The following values are all machine-learning estimates of the named functional's results, rather than calculations or measurements. Some random noise has been added.

The trapping energy (energy released when the neutral cluster binds one more neutral interstitial) that ML-predicted DFT-HSE06 assigns to the Cu interstitial attached to the vacancy-dopant cluster SnV in Si is 3.06 eV.
Method: ML-predicted DFT-HSE06; property: pair binding energy (neutral defects, energy released on pairing); structure: Te on Ge's site next to interstitial Nb in diamond-cubic Ge (Fd-3m); value: 0.7 eV.
We report the ML-predicted DFT-HSE06 binding energy Eb (neutral defects, positive = bound) for a complex of a substitutional Sb atom and a substitutional Te atom in diamond cubic Si as 0.42 eV.
The E_b for neutral pair from neutral constituents (isolated defects minus complex) that ML-predicted DFT-HSE06 assigns to the Cl–vacancy pair in diamond-cubic Ge (Fd3̄m) is 1.9 eV.
For the binding energy (positive if they attract) (between neutral defects) of silicon-site indium paired with iron at an interstitial site in zinc-blende SiGe (alloy in an ordered configuration), ML-predicted DFT-HSE06 yields about 1.0 eV.
Entry for the Oᵢ–Agᵢ pair in diamond cubic elemental silicon (Fd3̄m): ML-predicted DFT-HSE06 binding energy (positive if they attract) (between neutral defects) = about 0.2 eV.
Result for a nearest-neighbor Zr_Si–Li_Si pair in silicon, ML-predicted DFT-HSE06 level, E_bind (neutral defects, positive means attraction): about 2.7 eV.
The table lists the ML-predicted DFT-HSE06 total binding energy (fully separated minus clustered, neutral charge states throughout) for a monovacancy with one Ga and three As substituted in its first shell in silicon as 6.8 eV.
In ML-predicted DFT-HSE06, the sequential binding energy (energy with which the preformed neutral cluster holds one further neutral interstitial) associated with a single B2V defect in α-Ge after capturing an extra B atom between lattice sites is 5.2 eV.
For the E_b (isolated defects minus complex) for neutral defects of ruthenium at an interstitial site complexed with bismuth on the germanium site in zinc-blende GeSi (an ordered alloy), ML-predicted DFT-HSE06 yields 0.03 eV.
Property: binding energy of the complex (energy cost of separating the pair) for neutral defects; system: ruthenium at an interstitial site next to yttrium on the silicon site in zinc-blende Si0.5Ge0.5 (long-range-ordered alloy); ML-predicted DFT-HSE06 value: about 2.0 eV.
For reference, the ML-predicted DFT-HSE06 E<sub>b</sub> (neutral defects, positive means attraction) for a pair made of a silver dopant on a silicon site and a scandium dopant on a silicon site (Ag<sub>Si</sub>–Sc<sub>Si</sub>) in zinc-blende SiGe (atomically ordered alloy) is about 0.9 eV.
We consider the Li_i defect held at a vacancy with three Ga on neighbouring lattice sites in germanium, for which the ML-predicted DFT-HSE06 neutral-interstitial binding energy is 1.2 eV.
The interstitial binding energy (relative to the existing neutral cluster and a distant neutral interstitial, positive if bound) for interstitial vanadium attached to a vacancy whose nearest neighbours include one B in Ge, according to ML-predicted DFT-HSE06, is about 4.2 eV.
